Properties predicted by machine learning

Q: What does ML-hybrid DFT (HSE06) give for the InAlAsP(11-20) surface (space group R3m) (from the bulk band edges)?
A: The ionisation energy is 5.44 eV.

Q: What does ML-DFT (r2SCAN) give for CaAgAlF6 (space group P4_2nm)?
A: The hole mass is 10.1 m_e.